Surrogate-model predictions for known or invented materials (not first-principles results).

| compound | space group | functional | formation enthalpy [eV per atom] |
|---|---|---|---|
| Ag2CuTaS4 | Pmn21 | ML-r2SCAN+rVV10 | -0.55 |